* a-IGTO (In:Sn:Ga = 90:5:5): ML-r2SCAN+rVV10 (remark: a learned potential made the glass) ρ 6.82 g cm⁻³
* Hf₂Sn [C2/m, monoclinic]: ML-r2SCAN E_form -0.34 eV per atom
* ZnS0.6875Te0.3125/In0.6875Ga0.3125As on GaAs(001): ML-HSE06 with spin–orbit coupling (remark: this method failed a lab check) conduction band discontinuity ΔE_c (positive if higher in In₀.₆₈₇₅Ga₀.₃₁₂₅As) -0.78 eV
* NaLi2AuO3 [P21/c]: ML-r2SCAN average LTC at room temperature excluding isotope scattering, from r2SCAN Boltzmann transport calculations 3.9 W/mK